Crystal; Space group; Functional; Conduction-band effective mass [m0]
trigonal IrCrLaO6; P-31c, no. 163; ML-r2SCAN+U; 5.0
ScCuO3; R-3c; ML-r²SCAN; 2.27